Predictions of a model fitted to DFT for possibly hypothetical materials (not calculations).

We ran ML-r²SCAN+rVV10 on orthorhombic BaSrY2Ag2S6 (Pmn21, orthorhombic) and found that its estimated band gap volume deformation potential is 2.48 eV. When Ca3C3Cl2 (Cmcm) is calculated with ML-DFT (r2SCAN), the estimated band gap volume deformation potential is 0.51 eV. We ran ML-DFT (r2SCAN) on MnPd2F11 (Ima2) and found that its estimated band gap volume deformation potential is -0.25 eV. When monoclinic SbO(PO4) (Cc, monoclinic) is calculated with ML-DFT (r2SCAN), the estimated band gap volume deformation potential is -7.81 eV. We ran ML-r²SCAN+rVV10 on triclinic AgI4 (P1, triclinic) and found that its estimated band gap volume deformation potential is 1.75 eV. We ran ML-DFT (r2SCAN) on monoclinic LuP3O9 (Cc, monoclinic) and found that its estimated band gap volume deformation potential is -1.56 eV. When BaCu(TiO3)2 (C2/c) is calculated with ML-DFT (r2SCAN), the estimated band gap volume deformation potential is 0.48 eV. We ran ML-r²SCAN+rVV10 on orthorhombic MnZrO3 (Ama2, orthorhombic) and found that its estimated band gap volume deformation potential is 4.12 eV. We ran ML-r²SCAN+rVV10 on monoclinic IrAsSe3F6 (C2/m, monoclinic) and found that its estimated band gap volume deformation potential is 0.02 eV. When hexagonal Zr2Ni4Bi4Te3O20 (P63/m, hexagonal) is calculated with ML-r²SCAN+U, the estimated band gap volume deformation potential is 3.04 eV. We ran ML-DFT (r2SCAN) on Zn2SnGeP4 (I-4) and found that its estimated band gap volume deformation potential is -1.82 eV. When cubic Ni6MoO8 (Fm-3m, cubic) is calculated with ML-r²SCAN+U, the estimated band gap volume deformation potential is 1.22 eV. When orthorhombic Sr3CaMn2Ge2O12 (Cmm2, orthorhombic) is calculated with ML-r²SCAN+U, the estimated band gap volume deformation potential is -5.96 eV. When Ca3RhO6 (R-3) is calculated with ML-DFT (r2SCAN), the estimated band gap volume deformation potential is -0.30 eV. We ran ML-DFT (r2SCAN) on orthorhombic Ba3CdO4 (Pmn21, orthorhombic) and found that its estimated band gap volume deformation potential is -1.10 eV. When triclinic Na2GaSO4F3 (P-1, triclinic) is calculated with ML-DFT (r2SCAN), the estimated band gap volume deformation potential is -4.69 eV. When NaS2 (P21212) is calculated with ML-DFT (r2SCAN), the estimated band gap volume deformation potential is 0.23 eV. We ran ML-r²SCAN+rVV10 on orthorhombic Sn2(BiF4)F3 (Pnma, orthorhombic) and found that its estimated band gap volume deformation potential is 1.72 eV. We ran ML-DFT (r2SCAN) on Rb2KZrOF5 (I4mm) and found that its estimated band gap volume deformation potential is -4.41 eV. We ran ML-DFT (r2SCAN) on cubic SrZnF4 (P213, cubic) and found that its estimated band gap volume deformation potential is -2.10 eV. We ran ML-r²SCAN+rVV10 on orthorhombic Sn4H6NaN3O5 (Pnma, orthorhombic) and found that its estimated band gap volume deformation potential is 2.86 eV. We ran ML-DFT (r2SCAN) on SrAl2ThO6 (P4/nbm) and found that its estimated band gap volume deformation potential is -0.35 eV. When RhGeTe (P21/c) is calculated with ML-DFT (r2SCAN), the estimated band gap volume deformation potential is -1.18 eV. When hexagonal NaSiO(OH)3 (P63, hexagonal) is calculated with ML-DFT (r2SCAN), the estimated band gap volume deformation potential is -3.78 eV.